Machine-learning estimates, not calculations

| formula | functional | work of separation [J m-2] |
|---|---|---|
| I-42d CuAlSe2(101)/P4/nmm SmSF(001) interface | surrogate r2SCAN+rVV10 | 0.4 |
| Fm-3m Ac(110)/Cmcm ScGe(010) interface | surrogate r2SCAN+rVV10 | 1.6 |